monoclinic YCoF6 (C2) by ML-r2SCAN+U => hole mass 17 m_e
Na7LiLu8S16 (R-3c) by ML-r2SCAN => hole mass 1.0 m_e
Rb2FeTiSe4 (Fddd) by ML-r2SCAN+rVV10 => hole mass 4 m_e
triclinic Ba8H12CuN6O6 (P-1) by ML-r2SCAN+rVV10 => hole mass 13 m_e
monoclinic Y4Si3O12 (P21/c) by ML-r2SCAN => hole mass 8 m_e
trigonal Ba3GaBiIrO9 (P-3m1) by ML-r2SCAN => hole mass 3 m_e
monoclinic PtSiSb (P21/c) by ML-r2SCAN => hole mass 0.22 m_e
monoclinic InNpBr5 (C2/c) by ML-r2SCAN+rVV10 => hole mass 1.7 m_e
Ca4ReN5 (I4) by ML-r2SCAN => hole mass 5 m_e
NaMnBr3 (R-3) by ML-r2SCAN+U+rVV10 => hole mass 4 m_e
tetragonal Cd2TiTe4 (I-4) by ML-r2SCAN+rVV10 => hole mass 0.9 m_e
RaMgO2 (Cmcm) by ML-r2SCAN => hole mass 2.2 m_e
orthorhombic Pb2SnS4 (Pna21) by ML-r2SCAN+rVV10 => hole mass 1.1 m_e
Sr4W3S7 (Fm-3m) by ML-r2SCAN => hole mass 2.2 m_e
hexagonal LaPO4 (lanthanum phosphate) (P-62m) by ML-r2SCAN+rVV10 => hole mass 2.7 m_e
Li2AlZn4BSe8 (I-42m) by ML-r2SCAN+rVV10 => hole mass 0.9 m_e